Estimates, from a fitted model

Columns: ML-estimated energy gap [eV]; ML-estimated enthalpy of formation ΔH_f [eV/atom]
BaTi18Mn2.94Cu0.06O38: 2.16 -3.2
KNd0.03Pr0.97PdO3: 1.59 -2.2
As0.81P0.19: 0.32 0.00
barium lead iodide Ba0.25Pb0.75I2: 2.61 -0.9
Y(AlO2)3: 7.12 -3.6
Ba0.6Sr0.4O: 4.57 -2.9
Bi3.8Sc0.2ClI3O4: 1.75 -1.2
LiBr0.32I0.68: 6.00 -1.5